Machine-learning estimates, not calculations

Task: estimate the ML-estimated HSE06 result for a single C interstitial and a single Ge vacancy side by side in α-Ge.
Answer: charge-conserving binding energy for v_Ge(0) + C_i(+1) → v_Ge–C_i(+1) 2.62 eV

Q: What does estimated HSE06 give for Si on Zn's site next to Y on Zn's site in zinc-blende ZnSe?
A: The binding energy evaluated at the conduction band's bottom is 0.33 eV.

Task: estimate the ML-HSE06 result for an Al_C substitution paired with zinc at a carbon site in cubic diamond (C).
Answer: charge-neutral pair binding energy 3.99 eV

Q: What does surrogate DFT-HSE06 give for Pt on Si's site next to interstitial vanadium (V, which isn't a vacancy) in diamond cubic Si (Fd-3m)?
A: The binding energy for neutral pair from neutral constituents (> 0 is attractive) is 1.6 eV.

Q: What does ML-predicted HSE06 give for a nearest-neighbor pair of a F atom occupying an O site and Ca substituting for Ge in rutile GeO2 (P42/mnm)?
A: The neutral-state association energy is 4.06 eV.

Task: estimate the ML-predicted HSE06 result for Si substituting for O directly beside a single Te atom replacing O in bixbyite In2O3.
Answer: binding energy (positive if they attract) (Si_O(+2) + Te_O(0) → Si_O–Te_O(+2)) 1.22 eV

Task: estimate the ML-predicted HSE06 result for one Be atom in place of a host Si atom immediately neighbouring substitutional Sn on the Si site in α-quartz SiO2.
Answer: binding energy evaluated at mid-gap 0.3 eV

Task: estimate the surrogate HSE06 result for a Cd atom occupying a Ga site paired with Zn replacing a Ga atom in wurtzite GaN.
Answer: binding energy (positive if they attract) (between neutral defects) 0.36 eV

Task: estimate the estimated HSE06 result for the Mo_In-W_In complex in zinc-blende InP (F-43m).
Answer: binding energy (positive if they attract) (Mo_In(+1) + W_In(+1) → Mo_In–W_In(+2)) 0.13 eV

Q: What does ML-predicted HSE06 give for the Te_O-Ti_Al pair in α-Al2O3?
A: The binding energy (positive if they attract) (Te_O(0) + Ti_Al(-1) → Te_O–Ti_Al(-1)) is 0.6 eV.

Task: estimate the surrogate HSE06 result for the K_Si-Si_N complex in β-Si3N4.
Answer: equilibrium binding energy at mid-gap 3.77 eV

Q: What does ML-predicted HSE06 give for P on Zr's site next to interstitial O in monoclinic ZrO2?
A: The neutral binding energy is 2.28 eV.